- tetragonal Tb2Cu2In (P4/mbm): ML-r²SCAN reflectance (550 nm) 47.3 %